Formula & Space group & System & Functional & Remark & Result \\
\hline
amorphous S52Mg22Al16Ti10 oxide & - & - & ML-hybrid DFT (HSE06) & a learned potential made the glass & predicted gap with tail states 4.38 eV \\
In0.8125Ga0.1875As0.3125P0.6875/CdS heterostructure, strained to GaSb (001) & - & - & ML-HSE06 with spin–orbit coupling & this method failed a lab check & hole barrier from the first layer into the second 1.02 eV \\
amorphous MgAlOxNy (Mg:Al = 54:46, O:N = 92:8) & - & - & ML-DFT (r2SCAN) & a learned potential made the glass & formation energy -2.77 eV/atom \\
Ti3Rh/a-ZrO2 interface & - & - & ML-DFT (r2SCAN) & a learned potential made the glass; this method failed a lab check & effective work function 3.76 eV \\
amorphous Ta0.61Si0.34Ga0.05O2.28 & - & - & ML-r2SCAN+rVV10 & a learned potential made the glass & density 5.59 g/cm³ \\
Ge1 Rb1 S6 Sm1 Sn2 & No. 19 & - & ML-r2SCAN+rVV10 & - & bulk modulus 26.8 GPa \\
Mg12 N3 Sc2 & No. 156 & neutral vacancy on the nitrogen sublattice (V_N), N-rich & ML-DFT (r2SCAN) & - & defect formation energy 3.82 eV \\
GaN(0001)/HfSi interface & - & - & ML-DFT (r2SCAN) & - & interface energy 0.38 J/m² \\